Estimates, from a fitted model

For each compound: ML-estimated Debye temperature [K]; ML-estimated highest phonon frequency [cm⁻¹]; ML-estimated average atomic volume [Å³/atom]; ML-estimated tensile modulus [GPa]
Zn2Mn5Sr4P4O5: 316 492 16.26 121
Al16Mg8ScYb2: 435 360 19.57 105
Ru4P12Ni: 588 507 14.59 268
ZnYb2Se4: 204 222 25.8 60
Mo6Fe6C [#227]: 468 492 12.70 290
Sn0.94Si0.06Se: 187 259 26.8 42.6
Ir0.93Te1.95Zr0.05: 212 202 23.7 104
Cr2Li2C13: 589 1837 9.86 160
SmNaP2O7: 427 1178 12.94 87
NdNaTe4: 182 183 32.0 40.7
ZrNiP: 448 389 14.12 244
LaIn2Ge2: 222 202 25.1 71
Pd2NbIn2: 226 217 17.87 122
Sr2CuTe0.52W0.48O6: 395 819 12.49 150
ZnTbB4: 686 887 10.59 314
Ru4Ga3: 367 293 14.01 232
RuLa3: 146 160 30.6 40.4
Bi2Sr: 148 118 33.4 46.0
Ni1.98V0.97In0.7875Al0.2625: 287 265 13.34 134
Sn2Mn3O6: 401 609 12.56 122
Si3Au: 332 440 18.16 122
Ru4Al3P2: 380 468 13.59 249
Ba3SmAlS6: 252 442 26.5 66
SrAl2H12C2O14 [#2]: 482 3545 8.74 63
Pt2SmAs2 [#139]: 230 256 18.28 119
RbOs2S6: 213 455 21.2 67
Ba0.7Eu0.3Ge3Pt: 248 243 21.4 97
Ti2Ba2Sb2OF2: 235 477 21.5 85
PGa20Mo4: 284 354 17.78 133
Na4CdLu: 160 180 33.5 16.2
Eu7.68Ni6.32As7: 239 233 21.0 92
LaCuSb1.4O0.6 [#129]: 247 313 21.7 80